Learned estimates of DFT results for known or invented materials (not calculations)

Compound; Symmetry; Theory; Dimensionless Fröhlich hole–phonon coupling constant
NaAlSe11S3; P2, no. 3; ML-r2SCAN meta-GGA; 1.4
C7H5ClO3; P21/c, no. 14; ML-r²SCAN+U+rVV10 and r²SCAN+U; 3
SiOS; P213, no. 198; ML-r2SCAN meta-GGA; 2.4
TlCoInGaTe4; I-4; ML-r²SCAN+rVV10 and r²SCAN; 0.7
LaY2Nb7SO21; P-1, no. 2; ML-r2SCAN meta-GGA; 6
Pb2TmSbO6; C2/m; ML-r2SCAN meta-GGA; 3
FrBaSeF9; P21/m, no. 11; ML-r2SCAN meta-GGA; 18
BaSn(PO4)2; C2/m; ML-r2SCAN meta-GGA; 8
LaSnNbO6; P42nm, no. 102; ML-r2SCAN meta-GGA; 4
Hg3Se2Cl2; I213, no. 199; ML-r²SCAN+rVV10 and r²SCAN; 5
LiPtRhO4; P2/m, no. 10; ML-r2SCAN meta-GGA; 1.9
Ca2Bi2O2Te3; C2/m, no. 12; ML-r2SCAN meta-GGA; 0.9